| formula | symmetry | system | theory | remark | result |
|---|---|---|---|---|---|
| Ba$_2$NaLiSi$_4$O$_{11}$ | P2$_1$3, cubic | - | ML-HSE06 hybrid DFT | - | ion-clamped dielectric constant 2.55 |
| amorphous Fe71B17Co12 | - | - | ML-r2SCAN meta-GGA | a learned potential made the glass | formation energy E$_f$ 0.04 eV per atom |
| Y$_8$Co$_7$CuPtRh$_7$ | P3m1, trigonal | - | ML-DFT (PBEsol) | - | room-temperature resistivity 70 μΩ·cm |
| Zr3Se2 | R32 | (0001) surface | an ML model of the study of adsorption in HSE06 (starting from r2SCAN's structures) | - | oxygen adsorption energy calculated with the HSE06 hybrid functional -3.01 eV |
| orthorhombic Ru$_4$Si$_3$(001) grown on cubic LaMg$_2$(110) | - | - | ML-r2SCAN+rVV10 | this method failed a lab check | W$_{sep}$ 3.19 J/m2 |
| R-3m CuInO2(01-12) on P41212 SiO2(101) | - | - | ML-r2SCAN+rVV10 | this method failed a lab check | W$_{sep}$ 2.08 J/m2 |
| Mo$_2$S$_3$/CdZnTe$_2$(001) Schottky junction | - | - | ML-r2SCAN meta-GGA | - | interface energy per unit area 0.44 J/m2 |
| amorphous SiO$_2$–La$_3$Sb interface | - | - | ML-r2SCAN meta-GGA | a learned potential made the glass | rigid work of separation 2.48 J/m2 |
| Ge/Hg$_{0.25}$Zn$_{0.375}$Mg$_{0.375}$S interface on Si(001) | - | - | ML-HSE06 + spin-orbit coupling | this method failed a lab check | band offset VBM(Ge) − VBM(Hg$_{0.25}$Zn$_{0.375}$Mg$_{0.375}$S) 2.09 eV |
| Rh | Fm-3m | dilute Ru solute | ML-r2SCAN meta-GGA | - | enthalpy of dissolution of the solute from its elemental form 0.11 eV |
| intermetallic Tc$_2$FeSn$_3$ | Cmmm, orthorhombic | - | ML-r2SCAN meta-GGA | - | compression modulus 130 GPa |
| AlP/Hg$_{0.125}$Zn$_{0.125}$Mg$_{0.75}$Te interface on InP(001) | - | - | ML-HSE06 + spin-orbit coupling | this method failed a lab check | band offset CBM(Hg$_{0.125}$Zn$_{0.125}$Mg$_{0.75}$Te) − CBM(AlP) 0.76 eV |
| amorphous Dy0.8Zn0.2O1.4 on GaN | - | - | ML-r2SCAN with hybrid band edges | a learned potential made the glass; this method failed a lab check; 4f levels left out | conduction band discontinuity (Dy$_{0.8}$Zn$_{0.2}$O$_{1.4}$ relative to GaN) 0.94 eV |
| Ba$_2$ZnP$_2$ (barium zinc phosphide) | Ibam, orthorhombic | (130)-oriented surface, from the bulk band edges | ML-r2SCAN+rVV10 | - | ionisation energy 2.64 eV |
| Ga$_8$SbAs$_7$ | F$\bar{4}$3m, cubic | Co$_{\mathrm{i}}$ center | an ML model of the study of a defect (r2SCAN, against HSE06's band edges) | further charges may be stable | defect formation energy E$_f$ (E$_F$ at midgap, most favorable chemical potentials) 2.11 eV |
| La$_{0.5}$Bi$_{0.5}$LuO$_3$/LaScO$_3$ interface on YLuO$_3$(001) | - | - | an ML model of a dielectric-dependent hybrid + spin-orbit coupling | this method failed a lab check | band offset VBM(La$_{0.5}$Bi$_{0.5}$LuO$_3$) − VBM(LaScO$_3$) 0.84 eV |